Predictions of a model fitted to DFT (not first-principles results).

At the ML-r2SCAN+rVV10 level, cubic Sr<sub>2</sub>AuBi in Fm-3m (at T = 300 K) shows a frequency below which heat is carried (50%) of 43.5 cm-1.

According to ML-DFT-r2SCAN, hexagonal Y<sub>2</sub>SrAuO<sub>4</sub> in P-6m2 (at T = 300 K) has a frequency below which heat is carried (50%) of 55.1 cm-1.